Estimated by a model fitted to DFT

Q: What does ML-HSE06 hybrid DFT give for a Ga–Nb defect pair (Ga(Al)–Nb(Al)) in wurtzite aluminum nitride?
A: The binding energy (Ga(Al)^0 + Nb(Al)^2- ⇌ (Ga(Al)-Nb(Al))^2-, energy cost of separating the pair) is 0.12 eV.